ML-r²SCAN+rVV10 gives a neutral S vacancy in Sc2GeS (R-3m) (S-rich) a formation energy of 5.07 eV.

ML-DFT (r2SCAN) predicts that PdH on InP(100) has an interface energy of -0.10 J/m².